All results below come from a machine-learned surrogate that estimates what the named method would give; none is a calculation or measurement. Some random noise has been added.

In the ML-predicted r2SCAN description of the TiN(001)/TaN-ended ε-Fe2N-type Ta2N(-12-11) interface with Mg at an areal density of 10.8 nm^-2 (remark: not checked against measurements), the impurity-modified work of separation is 1.4 J/m2.
Property: relaxed work of separation (impurity left on the energetically preferred surface); system: an overlayer of Ni(111) on IrO2(110) (rutile structure) with B impurities at 1.0e15 cm⁻² at the buried interface (remark: this method has passed no lab check, and failed one on pairs that react); ML-predicted r2SCAN+rVV10 value: 4.11 J/m².
The ML-predicted r2SCAN number for the work of separation (relaxed separated slabs minus the joined interface, per unit area, with the impurity on its preferred side) of C-ended W2C(110) (ζ-Fe2N structure) covered first with Cr at an areal density of 4.2 nm^-2 and then with Sb(0001) (remark: not checked against measurements) is about 1.16 J/m2.
The ML-predicted r2SCAN+rVV10 relaxed separation work for the Bi(0001)/Mo2N(100) (anti-anatase structure) interface with a sheet density of 8.2e14 O atoms per cm² (remark: this method has passed no lab check, and failed one on pairs that react) is 0.5 J/m².
Going by ML-predicted r2SCAN, the separation energy per unit area (after relaxation, impurity kept on the side that minimizes the energy) for Sn(100) on Al-ended V2AlC(0001) (211 MAX structure) with an amount of Ti equivalent to 1/3 ML between them (remark: not checked against measurements) should be 1.7 J/m².
Evaluating the interfacial work of separation for the Re(0001)/X1 oxyorthosilicate-type La2SiO5(-101) boundary decorated with 12.4 atoms/nm² of F (remark: this method failed a lab check: a work of adhesion's change between two substrates) with ML-predicted r2SCAN+rVV10 gives 1.5 J/m2.
Note on an overlayer of Sn(100) on ε-TaN-type TaN(10-11) with an amount of Ti equivalent to 2/3 ML at the buried interface (remark: this method has passed no lab check, and failed one on pairs that react): relaxed adhesion energy (work per area to split the interface, minimized over which surface keeps the impurity) with ML-predicted r2SCAN+rVV10 is about 3.2 J/m².
ML-predicted r2SCAN+rVV10 work of separation for the interface between Ag(111) and LaScO3(001) (orthorhombic perovskite structure) containing Mn at a dose of 5.7e14 cm^-2 (remark: this method failed a lab check: a work of adhesion's change between two substrates): 1.4 J/m2.
For a system consisting of Sb(0001) deposited over Cl at 12.1 atoms per nm² on MoO2(010) (tugarinovite structure) (remark: not checked against measurements), the ML-predicted r2SCAN work of separation (relaxed, with the impurity staying on whichever surface gives the lower energy) is 0.8 J/m².
Based on ML-predicted r2SCAN, the relaxed separation energy per unit area for a film of CoAl(110) on Mo-ended Mo3Si(001) (A15 structure) with a sheet density of 9.1e14 F atoms per cm² at the interface (remark: not checked against measurements) is estimated at about 1.2 J/m2.
In the ML-predicted r2SCAN description of TiN(001) on NaCl(001) (rock salt structure) with H at 0.28 monolayer coverage where the two meet (remark: not checked against measurements), the relaxed separation work is 0.03 J/m2.
This section concerns the Mo(110)/HfO2(001) (tetragonal zirconia structure) stack with O at a coverage of 0.44 ML between the layers (remark: not checked against measurements), whose work of separation (relaxed separated slabs minus the joined interface, per unit area, with the impurity on its preferred side) in ML-predicted r2SCAN is about 1.6 J/m2.
Based on ML-predicted r2SCAN+rVV10, the relaxed separation work for an overlayer of Ir(111) on VN(001) (rock salt structure) with F at an areal density of 11.9 nm^-2 at the buried interface (remark: this method has passed no lab check, and failed one on pairs that react) is estimated at 0.8 J/m2.
Within the ML-predicted r2SCAN approximation, the work of separation for the Ni(001)/bixbyite-type In2O3(110) boundary decorated with a sheet density of 1.4e14 O atoms per cm² (remark: not checked against measurements) takes the value 1.49 J/m².
In this work, the relaxed work of separation (cost per unit area of detaching the film, with the impurity on the more favourable face) for the Os(0001)/MnP-type NiGe(111) interface after the addition of 3.3 atoms/nm² of Cl (remark: not checked against measurements) at the ML-predicted r2SCAN level is about 0.8 J/m².
